Machine-learning estimates, not calculations

With ML-estimated r²SCAN+rVV10, we obtain for Pnma Ir3Si4(100) on Pnma IrSi(011) a work of separation of 4 J/m². With ML-estimated r²SCAN+rVV10, we obtain for Pnma Ni2Si(101) on P2/c InTaO4(010) (remark: this method failed a lab check: work of separation) a work of separation of 1.7 J/m². With ML-estimated r²SCAN+rVV10, we obtain for a fcc Pb (100)/rhombohedral IrF3 (10-14) stack (remark: this method failed a lab check: work of separation) a work of separation of 2.4 J/m². With ML-estimated r²SCAN+rVV10, we obtain for a CrB-type NiB (010)/tetragonal Sr4P2O (101) stack (remark: this method failed a lab check: work of separation) a work of separation of 1.4 J/m². Calculations on Fm-3m Co2MnGa(100) on Fm-3m MgO(100) with ML-estimated r²SCAN+rVV10 (remark: this method failed a lab check: work of separation) yield a work of separation of 1.8 J/m². With ML-estimated r²SCAN+rVV10, we obtain for an orthorhombic Pd3S (001)/hexagonal AuSn (10-11) stack a work of separation of 2.6 J/m². Calculations on a film of Pt (111) on Cu2O (111) (cuprite structure) with ML-estimated r²SCAN+rVV10 (remark: this method failed a lab check: a work of adhesion's change between two substrates) yield a work of separation of 2.3 J/m². With ML-estimated r²SCAN+rVV10, we obtain for a hexagonal CrSb (0001)/InSe (0001) (P6_3/mmc) stack (remark: this method failed a lab check: work of separation) a work of separation of 1.7 J/m². With ML-estimated r²SCAN+rVV10, we obtain for a cubic NbO (110)/orthorhombic antiperovskite Sr3SiO (100) stack (remark: this method failed a lab check: work of separation) a work of separation of 1.7 J/m². Calculations on a fcc Pt (110)/D03 Fe3Al (110) stack with ML-estimated r²SCAN+rVV10 yield a work of separation of 5.4 J/m². With ML-estimated r²SCAN+rVV10, we obtain for P-6m2 MoC(11-20) on R-3 SbI3(0001) (remark: this method failed a lab check: work of separation) a work of separation of 1.1 J/m². Calculations on a cubic V3Sb (100)/C15 LuIr2 (100) stack with ML-estimated r²SCAN+rVV10 yield a work of separation of 4.3 J/m². With ML-estimated r²SCAN+rVV10, we obtain for a cubic LaSn3 (111)/orthorhombic CrB (021) stack a work of separation of 2.8 J/m². Calculations on a film of La (111) on NaTaO3 (120) (orthorhombic perovskite structure) with ML-estimated r²SCAN+rVV10 (remark: this method failed a lab check: a work of adhesion's change between two substrates) yield a work of separation of 1.7 J/m². With ML-estimated r²SCAN+rVV10, we obtain for a fcc Rh (100)/tetragonal Ba2HfS4 (101) stack (remark: this method failed a lab check: work of separation) a work of separation of 2.3 J/m². Calculations on a δ-ZnCl2 (110)/zircon-type TbVO4 (110) stack with ML-estimated r²SCAN+rVV10 yield a work of separation of 0.9 J/m². Calculations on a bcc Li (110)/cubic LaSn3 (100) stack with ML-estimated r²SCAN+rVV10 yield a work of separation of 1.6 J/m². Calculations on a cubic CoAl (100)/δ-Ni2Si (101) stack with ML-estimated r²SCAN+rVV10 yield a work of separation of 5 J/m². Calculations on a cubic Ca (100)/rhombohedral Ti5Al2C3 (0001) stack with ML-estimated r²SCAN+rVV10 yield a work of separation of 1.9 J/m². With ML-estimated r²SCAN+rVV10, we obtain for a film of Re (0001) on PbF2 (111) (fluorite structure) (remark: this method failed a lab check: a work of adhesion's change between two substrates) a work of separation of 0.9 J/m². Calculations on a CrB-type NiB (010)/tetragonal Sn (100) stack with ML-estimated r²SCAN+rVV10 yield a work of separation of 1.7 J/m². Calculations on Fm-3m Ar(110) on Fm-3m K2Se(111) with ML-estimated r²SCAN+rVV10 yield a work of separation of 0.1 J/m². With ML-estimated r²SCAN+rVV10, we obtain for an orthorhombic NiGe (011)/tetragonal SmSF (001) stack (remark: this method failed a lab check: work of separation) a work of separation of 0.9 J/m². With ML-estimated r²SCAN+rVV10, we obtain for an anti-ThCr2Si2-type La2BiO2 (101)/hexagonal ZnO (10-10) stack (remark: this method failed a lab check: work of separation) a work of separation of 1.2 J/m².